Within ML-r²SCAN with HSE06's shift, a-In–Ga–Ge–Sb (31 at.% In, 25 at.% Ga, 28 at.% Ge and 16 at.% Sb) (remark: a learned potential made the glass; this method failed a lab check) is found to have an estimated optical band gap Eg from the Tauc plot of 0.30 eV.